| crystal | space group | case | method | remark | result |
|---|---|---|---|---|---|
| amorphous Ga/Si-doped SnO2 (10 cation % Ga and 9 cation % Si) | - | - | ML-r2SCAN with HSE06's shift | a learned potential made the glass; this method failed a lab check | predicted E_Tauc 2.42 eV |
| amorphous B50Si40Al10 oxynitride with 10% N | - | - | ML-r2SCAN+rVV10 | a learned potential made the glass | E 52.4 GPa |
| 1L SnO supported on NiSi2(111) | - | - | ML-r2SCAN+rVV10 | - | work of separation without relaxation 0.86 J/m² |
| 1L MoSe2 supported on ZrC(100) | - | - | ML-r2SCAN+rVV10 | - | work of separation without relaxation 0.56 J/m² |
| Co2TeO6 | No. 58 | - | ML-r²SCAN | - | hole mass 5.2 mₑ |
| 1L WSSe (Se side down) supported on RhTe2 | - | - | ML-r2SCAN+rVV10 with HSE06 band edges | this method failed a lab check | electron Schottky barrier 1.48 eV |
| Sc3WN5 | I-4m2 | - | ML-r²SCAN | - | shear modulus of elasticity 85 GPa |
| cubic SrZrO3(110)/cubic Xe(110) | - | - | ML-r2SCAN+rVV10 with HSE06 band edges | - | valence band offset (film relative to the substrate) 1.42 eV |
| hexagonal Cr2AlC(0001) on a hexagonal MgTe(10-10) substrate | - | - | ML-r2SCAN+rVV10 with HSE06 band edges | this method failed a lab check | electron Schottky barrier 1.24 eV |
| Cu2CdGeS4 | Pmn21 | F on S's site, in the growth that favours it most | ML-r2SCAN with HSE06 band edges | further charges may be stable | energy of defect formation with the Fermi level at the gap centre 1.29 eV |
| (0001) Eu3Pt2 surface | No. 148 | - | ML-r²SCAN | - | specific surface energy 0.73 J/m² |
| amorphous Ge37Sn26Te6Se31 | - | - | ML-r2SCAN+rVV10 | a learned potential made the glass | material density 5.41 g/cm3 |
| Rb2SiOSe2 | C2/m | Y on Si's site | ML-HSE06 | further charges may be stable | acceptor level (−1/0) above Ev 1.31 eV |
| La3Mn4Sn4 | Immm | Mn and Sn on each other's sites, charge: 0 | ML-r²SCAN | - | close anti-site pair energy 1.58 eV |
| amorphous zirconium-cobalt-boron (56 at.% Zr, 16 at.% Co and 28 at.% B) | - | - | ML-r²SCAN | a learned potential made the glass | E_form -0.24 eV atom⁻¹ |
| Y4CrOS6 | No. 31 | T = 300 K | ML-r²SCAN | - | lattice thermal conductivity κ_pure of isotopically pure material 0.95 W/(m·K) |